Q: What does ML-r2SCAN+rVV10 give for a neutral Nb-site vacancy (V(Nb)) in Nb₂O₇Sn (Cc, no. 9) (Nb-rich)?
A: The formation energy is 14.3 eV.

Q: What does ML-r2SCAN give for As₂Be₂Ca (P3̄m1, no. 164)?
A: The electronic permittivity is 9.

Q: What does ML-r2SCAN+rVV10 with HSE06 band edges give for a film of Mo(110) on Ta₃N₅(110)?
A: The electron barrier is 0.3 eV.

Task: estimate the ML-r2SCAN+rVV10 with HSE06 band edges result for a hexagonal NbN(101̄0)/orthorhombic InGaN₂(110) [wurtzite (10-10)] stack (remark: this method failed a lab check).
Answer: electron barrier -0.2 eV

Q: What does ML-RPBE give for the (100) surface plane of NaCl-type OPr?
A: The adsorption energy of N by RPBE is 0.3 eV.

Q: What does ML-r2SCAN give for Al₂Sc₂Y (Cmcm, no. 63)?
A: The bulk modulus is 67 GPa.

Q: What does ML-HSE06 give for Au₄Cl₅PSeTl₆ (P1, no. 1)?
A: The electronic permittivity is 6.2.

Task: estimate the ML-r2SCAN result for CaO₈P₂Pt (C2/m, no. 12) (remark: without LO-TO splitting).
Answer: highest zone-center phonon frequency 1201 cm⁻¹

Q: What does ML-r2SCAN+rVV10 give for bilayer VNi2Te3 (remark: this method failed a lab check)?
A: The work of separation is 0.36 J/m².

Task: estimate the ML-r2SCAN+rVV10 result for the TaN(110)/1L PtS₂ contact.
Answer: unrelaxed work of separation 4.0 J/m²

Task: estimate the ML-HSE06 result for the (001) surface plane of ClHRa (P4/nmm, no. 129) (from the bulk band edges).
Answer: ionization potential 6.2 eV

Task: estimate the ML-r2SCAN+rVV10 result for RbNaIrCl6 (P312).
Answer: hole mass 10 m_e

Q: What does an ML model of the study of adsorption in HSE06+D4 (starting from r2SCAN's structures) give for the (201) surface plane of Ag₂InLu₂ (P4/mbm, no. 127)?
A: The adsorption energy of H by HSE06+D4 is -0.9 eV.

Task: estimate the ML-r2SCAN result for Ag₂GaGeTe₄ (I4̄, no. 82).
Answer: plasma frequency 1.8 eV

Q: What does an ML model of a learned potential give for amorphous SiLaOx (Si:La = 72:28)?
A: The density is 3.4 g/cm³.

Q: What does ML-r2SCAN+rVV10 give for C4H6ClKBr2 (Pca21)?
A: The mean electron effective mass is 2.6 electron masses.

Task: estimate the ML-r2SCAN+rVV10 result for AsBr₅NaRb₃S (I4₁/a, no. 88).
Answer: estimated band gap 3.1 eV

Task: estimate the ML-r2SCAN result for a film of crystalline IrPt on amorphous HfO₂ (remark: a learned potential made the glass; this method failed a lab check).
Answer: effective work function 5.3 eV

Task: estimate the ML-r2SCAN result for Cl₂₇Cs₃Ge₆Na₆Sc₂ (P2/m, no. 10) (remark: without LO-TO splitting).
Answer: highest zone-center phonon frequency 340 cm⁻¹

Task: estimate the ML model of a learned potential result for amorphous Si69Sc28Al3 oxynitride with 31% N.
Answer: density 2.9 g/cm³

Q: What does ML-HSE06 give for interstitial O (Oᵢ) in HgKO₄P (P2₁/c, no. 14) (remark: further charges may be stable)?
A: The transition level above valence band (0/-1) is 2.4 eV.

Q: What does ML-r2SCAN give for amorphous SiO2/HfO2 with an oxide layer of 75% Mo and 25% Te (remark: a learned potential made the glass; this method failed a lab check; the HfO2 is largely crystalline)?
A: The threshold shift is -0.49 V.

Task: estimate the ML-r2SCAN result for the (0001) surface plane of Bi₃CaPd₃Sr₃Zn (P6₃/mmc, no. 194).
Answer: work function 2.2 eV

Q: What does ML-r2SCAN give for O₄SrTe (Pbcn, no. 60)?
A: The mean lattice thermal conductivity with one isotope of each element at 300 K by the Boltzmann equation in r2SCAN is 3.0 W/(m K).

Task: estimate the ML-r2SCAN+rVV10 with HSE06 band edges result for an α-W(110)/orthorhombic MgTe₂O₅(001) stack (remark: this method failed a lab check).
Answer: electron barrier 2.1 eV

Task: estimate the ML-r2SCAN+rVV10 result for amorphous AlTaOx (Al:Ta = 75:25) (remark: a learned potential made the glass).
Answer: Young's modulus 140 GPa

Q: What does ML-r2SCAN give for AlInO (P4/nmm, no. 129) (remark: without LO-TO splitting)?
A: The highest zone-center phonon frequency is 629 cm⁻¹.

Task: estimate the ML-RPBE result for the (101̄1) surface plane of CuO₆Pd₃ (R3, no. 146).
Answer: adsorption energy of Cl by RPBE 0.1 eV

Q: What does ML-r2SCAN give for CsF₈Np₂ (C2/m, no. 12) (remark: without LO-TO splitting)?
A: The highest zone-center phonon frequency is 445 cm⁻¹.

Q: What does ML-r2SCAN give for Ca₃N₆Ti₈ (P6₃/mmc, no. 194)?
A: The formation energy is -1.3 eV per atom.

Q: What does ML-r2SCAN give for an isolated Ti solute atom in W?
A: The heat of solution from its element is -0.7 eV.

Task: estimate the ML-r2SCAN result for Bi₂NiVZr₄ (Pm, no. 6).
Answer: plasma frequency 1.8 eV